Task: estimate the ML-r2SCAN result for cubic Sc₆Y₂CSe (space group Fm3̄m).
Answer: visible transmittance T_vis at a film thickness of 10 nm 34.3 %

Q: What does ML-r2SCAN give for Y2Au5Zn5 (space group Pmmm)?
A: The CIE 1976 lightness is 81.1.

Q: What does ML-r2SCAN give for rhombohedral NbW₂Fe₉ (space group R3̄m)?
A: The real part of the dielectric function at 633 nm is 1.6.

Q: What does ML-r2SCAN give for tetragonal Y₆VIr (space group P4/m)?
A: The Poisson ratio is 0.292.